ML-r2SCAN gives TiRuOsGe in F-43m an elastic shear modulus of 133 GPa.